compound & symmetry & functional & remark & highest zone-center phonon [cm⁻¹] \\
\hline
Ba3Sb2P & P-62m & ML-r²SCAN+rVV10 & without LO-TO splitting & 321 \\
Li6AtBr5 & C2/m & ML-r²SCAN+rVV10 & without LO-TO splitting & 312 \\
Na2BiF5 & C2/c & ML-r²SCAN+U & without LO-TO splitting & 447 \\
Zr2Ge3Pd4CS2 & P4/mmm & ML-DFT (r2SCAN) & without LO-TO splitting & 683 \\
SnBr2·2H2O & C2/m & ML-r²SCAN+rVV10 & without LO-TO splitting & 3553 \\
SnBiBO5 & P2_1 & ML-r²SCANh & without LO-TO splitting & 1108 \\
Be7Zn3Cd21HgTe32 & P-4m2 & ML-DFT (r2SCAN) & without LO-TO splitting & 455 \\
Si15O8N14 & Cc & ML-DFT (r2SCAN) & without LO-TO splitting & 1205 \\
Hg3HfTe2F6 & C2/c & ML-r²SCAN+rVV10 & without LO-TO splitting & 490 \\
(NH4)2SO3·H2O & P2_1/c & ML-r²SCAN+rVV10 & without LO-TO splitting & 3603 \\
Zn2Mo3O8 & P63mc & ML-DFT (r2SCAN) & without LO-TO splitting & 822 \\
KSrPtRuO6 & P2_1/m & ML-r²SCAN+U & without LO-TO splitting & 738 \\
Mo2Ru2InSb & I-42d & ML-DFT (r2SCAN) & without LO-TO splitting & 263 \\
Cd2PdNpO6 & C2/m & ML-PBEsol+U & without LO-TO splitting & 699 \\
ordered CsI0.5Cl2.5 & P2_1/m & ML-DFT (r2SCAN) & without LO-TO splitting & 305 \\
Ga2Po2Se & P6_1 & ML-r²SCAN+rVV10 & without LO-TO splitting & 244 \\
TiTa & P2_1/m & ML-DFT (r2SCAN) & without LO-TO splitting & 241 \\
Ni2PdCl8 & R3m & ML-r²SCAN+U & without LO-TO splitting & 354 \\
BeRuO4 & I41/a & ML-PBEsol+U & without LO-TO splitting & 855 \\
ordered Sb2Te0.5Se2.5 & R-3m & ML-r²SCAN+rVV10 & without LO-TO splitting & 204 \\
Cs16Mg7SnI16Br16 & P-1 & ML-r²SCAN+rVV10 & without LO-TO splitting & 280 \\
Mn3CuPoTe4As & Amm2 & ML-DFT (r2SCAN) & without LO-TO splitting & 210 \\
KLaSi(CN2)4 & Fdd2 & ML-DFT (r2SCAN) & without LO-TO splitting & 2268 \\
Ag2FeGaO4 & P-3m1 & ML-r²SCAN+U & without LO-TO splitting & 676 \\
La4CuO7 & C2/m & ML-DFT (r2SCAN) & without LO-TO splitting & 575 \\
Rb3Re4S2Cl30 & I4_1/a & ML-r²SCAN+rVV10 & without LO-TO splitting & 485 \\
HgIn4Te3 & P2/c & ML-r²SCAN+rVV10 & without LO-TO splitting & 127 \\
Na3(IrO3)(OH) & P2_1/m & ML-r²SCAN+rVV10 & without LO-TO splitting & 3503 \\
Sr4TaAu2SeO7F3 & P-1 & ML-hybrid DFT (HSE06) & without LO-TO splitting & 849 \\
Y4Ti3GeO14 & R-3m & ML-DFT (r2SCAN) & without LO-TO splitting & 788 \\
Sr3BN3 & P4_2/nmc & ML-DFT (r2SCAN) & without LO-TO splitting & 1679 \\
BaTiMoO6 & P312 & ML-DFT (r2SCAN) & without LO-TO splitting & 759 \\